Values estimated by a neural network for possibly hypothetical materials (not calculations):

ML-HSE06 hybrid DFT run on Sc6Ir10O29 (P-1) finished: predicted Eg = 0.32 eV
ML-HSE06 hybrid DFT run on BeCdMnTe₃ (#156) finished: predicted Eg = 2.22 eV
ML-HSE06 hybrid DFT run on Hg₂K₄SeTe (#141) finished: predicted Eg = 2.30 eV
ML-HSE06 hybrid DFT run on IrMg₂S₈V₃ (#4) finished: predicted Eg = 1.34 eV
ML-HSE06 hybrid DFT run on AsGaO₆Yb₂ (#12) finished: predicted Eg = 0.07 eV
ML-HSE06 hybrid DFT run on AlO₈RbSe₂ (#164) finished: predicted Eg = 5.62 eV
ML-HSE06 hybrid DFT run on Cs6PdAs4F28 (P63/m) finished: predicted Eg = 4.17 eV
ML-G0W0 with spin-orbit coupling run on HgMg₃Te₄ (#215) finished: predicted Eg = 2.22 eV
ML-HSE06 hybrid DFT run on AuGa₂MnRh₄ (#123) finished: predicted Eg = 0.00 eV
ML-HSE06 hybrid DFT run on AgSnBr3 (C2/m) finished: predicted Eg = 2.92 eV
ML-HSE06 hybrid DFT run on BiS₂Tl (#1) finished: predicted Eg = 1.42 eV
ML-HSE06 hybrid DFT run on AgGaInTe₅TlZr (#11) finished: predicted Eg = 0.51 eV